Crystal & Space group & Functional & Direct absorption coefficient at 589 nm [per μm] \\
\hline
Na$_{6}$IO$_{6}$ & R$\bar{3}$ & ML-r²SCAN shifted to the HSE06 gap & 0.1 \\
K$_{2}$BiIO$_{6}$ & Fm$\bar{3}$m & ML-r²SCAN shifted to the HSE06 gap & 0.0 \\
CaCdAs$_{4}$O$_{12}$ & P2$_{1}$/c & ML-r²SCAN shifted to the HSE06 gap & 0.0 \\
Ni2IBr3 & P-3m1 & ML-r²SCAN+U shifted to the HSE06 gap & 0.0 \\
Fr$_{4}$AsH & C2/c & ML-r²SCAN+rVV10 shifted to the HSE06 gap & 17.2 \\
SrAtF & P4/nmm & ML-r²SCAN shifted to the HSE06 gap + spin-orbit coupling & 0.0 \\
RbTl2InBr4 & P2/m & ML-r²SCAN+rVV10 shifted to the HSE06 gap & 0.0 \\
Rb$_{3}$VSnI$_{9}$Br & Pm & ML-r²SCAN+rVV10 shifted to the HSE06 gap & 9.4 \\
Cs$_{2}$CeUSe$_{6}$ & Fm$\bar{3}$m & ML-r²SCAN+rVV10 shifted to the HSE06 gap & 31.4 \\
In$_{2}$H$_{6}$ClN$_{3}$OS & P2$_{1}$/c & ML-r²SCAN+rVV10 shifted to the HSE06 gap & 0.0 \\
SrCuInSe$_{3}$ & P2$_{1}$/m & ML-r²SCAN+rVV10 shifted to the HSE06 gap & 3.8 \\
La$_{2}$Ti$_{4}$O$_{11}$ & C2/c & ML-r²SCAN shifted to the HSE06 gap & 0.0 \\
Li14H28Co3N6O20P4 & P-1 & ML-r²SCAN+rVV10 shifted to the HSE06 gap & 0.0 \\
Cs$_{2}$LiPCl$_{6}$ & P$\bar{3}$m1 & ML-r²SCAN+rVV10 shifted to the HSE06 gap & 0.0 \\
MgFe2V3(PO4)6 & P1 & ML-r²SCAN+U shifted to the HSE06 gap & 1.0 \\
BaMgCoMoO$_{6}$ & C2/c & ML-r²SCAN+U shifted to the HSE06 gap & 0.0 \\
Ba$_{2}$LaF$_{7}$ & Cm & ML-r²SCAN shifted to the HSE06 gap + spin-orbit coupling & 0.0 \\
FrTl$_{2}$Cr$_{5}$S$_{3}$O$_{8}$ & R$\bar{3}$ & ML-r²SCAN shifted to the HSE06 gap & 0.0 \\
LiCuSnPHS$_{5}$ & Imma & ML-r²SCAN shifted to the HSE06 gap & 0.8 \\
SrRbSCl & R$\bar{3}$m & ML-r²SCAN+rVV10 shifted to the HSE06 gap & 0.0 \\
Ca2PdO4 & Pbam & ML-r²SCAN shifted to the HSE06 gap & 0.0 \\
CuScO(AsO$_{4}$) & Pnma & ML-r²SCAN+U shifted to the HSE06 gap & 0.0 \\
P$_{14}$H$_{12}$Br$_{2}$N$_{2}$Pb & C2/c & ML-r²SCAN+rVV10 shifted to the HSE06 gap & 0.0 \\
CsKRuBrClF$_{4}$ & C2/m & ML-r²SCAN+rVV10 shifted to the HSE06 gap & 0.0 \\